Estimates, from a fitted model

# ML-estimated band gap [eV]; ML-estimated atomic volume [Å³]; ML-estimated bulk modulus [gigapascals]; ML-estimated melting temperature [kelvin]; ML-estimated isotropic shear modulus [GPa]
NaInSe1.64S0.36 is 2.60 24 40.1 1088 21.4
Mg3GaS4Br is 3.78 21 39.9 1355 23.3
Pb0.4Ca0.3Sr0.3Mo0.96Cr0.04O4 is 3.27 14.2 73 1436 30.7
Tb0.98FeO2.4Se0.6 is 1.32 13.9 118 1695 48.8
thallium rubidium zinc telluride Tl1.8Rb0.2Zn3Te4 is 1.43 30 26.3 1024 14.0
SrScSbO5 is 4.28 13.2 131 2057 67
sodium zinc tin sulfide Na2ZnSnS4 is 2.59 24 30.1 1094 10.5
SrYGe4N7 (space group P63mc, hexagonal) is 3.46 13.0 149 1877 80